Estimates for ideal, clean interfaces

| formula | method | remark | W_sep [J/m2] |
|---|---|---|---|
| Pm-3m SmRh(100) on Fm-3m Rb2PtCl6(111) | ML-estimated r2SCAN+rVV10 | this method failed a lab check: work of separation | 1.93 |
| tetragonal FePt (101) on an antifluorite K2S (111) substrate | ML-estimated r2SCAN+rVV10 | this method failed a lab check: work of separation | 0.45 |
| cubic LaPt2 (111) on a cubic RbCl (100) substrate | ML-estimated r2SCAN+rVV10 | this method failed a lab check: work of separation | 0.55 |
| antifluorite K2S (111) on a cubic ZnTe (111)B substrate | ML-estimated r2SCAN+rVV10 | - | 0.58 |
| Re(0001) on MgB-ended MgB2(10−14) (aluminium diboride structure) | ML-estimated r2SCAN+rVV10 | this method has passed no lab check, and failed one on pairs that react | 3.34 |
| hexagonal Tc (10-10) on a cubic TbHg (100) substrate | ML-estimated r2SCAN+rVV10 | - | 3.57 |
| TiN(001) on BaF2(111) (fluorite structure) | ML-estimated r2SCAN+rVV10 | this method failed a lab check: a work of adhesion's change between two substrates | 0.64 |
| cubic CoSi (100) on a cubic AuZn (100) substrate | ML-estimated r2SCAN+rVV10 | - | 2.96 |
| 1T-PtTe2 (0001) on a hexagonal LaSeF (10-12) substrate | ML-estimated r2SCAN+rVV10 | this method failed a lab check: work of separation | 0.5 |
| cubic PmPo (100) on a hexagonal ScB2 (0001) substrate | ML-estimated r2SCAN+rVV10 | - | 2.17 |
| cubic RbI (110) on an orthorhombic Ca2Si (011) substrate | ML-estimated r2SCAN+rVV10 | - | 0.49 |
| Pa-3 PdSb2(110) on P63/mmc CuS(0001) | ML-estimated r2SCAN+rVV10 | - | 1.2 |
| CsCl-type ErMg (110) on a trigonal Zr5Te6 (11-20) substrate | ML-estimated r2SCAN+rVV10 | - | 1.88 |
| Fm-3m CoSi2(111) on Fm-3m Pd(100) | ML-estimated r2SCAN+rVV10 | - | 4.09 |
| tetragonal Sn (110) on a hexagonal NbSi2 (0001) substrate | ML-estimated r2SCAN+rVV10 | - | 1.97 |
| trigonal Ag2F (10-10) on a rhombohedral PdCoO2 (01-12) substrate | ML-estimated r2SCAN+rVV10 | - | 1.43 |
| Cu3Au-type NbIr3 (100) on a hexagonal Na3Sb (0001) substrate | ML-estimated r2SCAN+rVV10 | this method failed a lab check: work of separation | 1.69 |
| orthorhombic CrB (111) on a face-centered cubic Al (111) substrate | ML-estimated r2SCAN+rVV10 | - | 3.15 |
| fcc Cu (100) on a cubic YP (100) substrate | ML-estimated r2SCAN+rVV10 | - | 1.92 |
| tetragonal AgAlS2 (101) on a cubic ZnAl2O4 (100) substrate | ML-estimated r2SCAN+rVV10 | - | 2.07 |
| MAX-phase V2GaC (0001) on a CrB-type NiB (110) substrate | ML-estimated r2SCAN+rVV10 | - | 4.69 |
| CuAu-type NbIr (100) on an A15 Nb3Te (111) substrate | ML-estimated r2SCAN+rVV10 | - | 5.26 |
| tetragonal CuAl2 (110) on a body-centered cubic W (110) substrate | ML-estimated r2SCAN+rVV10 | - | 4.15 |
| cubic FeSi (110) on a cubic CdTe (110) substrate | ML-estimated r2SCAN+rVV10 | - | 1.56 |
| cubic RbBr (100) on a tetragonal Y2Ge2O7 (001) substrate | ML-estimated r2SCAN+rVV10 | - | 0.56 |
| body-centered cubic Ta (110) on a NaCl-type TbAs (100) substrate | ML-estimated r2SCAN+rVV10 | - | 2.6 |
| pyrite-type PtAs2 (110) on an orthorhombic CaCl2 (010) substrate | ML-estimated r2SCAN+rVV10 | - | 0.65 |
| cubic V3Sb (100) on a hexagonal Nb3Te4 (10-10) substrate | ML-estimated r2SCAN+rVV10 | - | 1.99 |
| Fm-3m Au(111) on P2/c MgWO4(010) | ML-estimated r2SCAN+rVV10 | this method failed a lab check: work of separation | 0.47 |
| tetragonal SnF4 (001) on a tetragonal GeO2 (100) substrate | ML-estimated r2SCAN+rVV10 | - | 0.17 |
| Cr (110) deposited on IrO2 (101) (rutile structure) | ML-estimated r2SCAN+rVV10 | this method has passed no lab check, and failed one on pairs that react | 4.88 |
| cubic BaNbO3 (100) on a rhombohedral KHoS2 (0001) substrate | ML-estimated r2SCAN+rVV10 | this method failed a lab check: work of separation | 0.74 |